The standard ML-estimated highest zone-centre phonon frequency of CdOsF6 is 649 cm⁻¹.
The standard ML-estimated highest zone-centre phonon frequency of Sr0.45Nd1.55CrO4 is 688 cm⁻¹.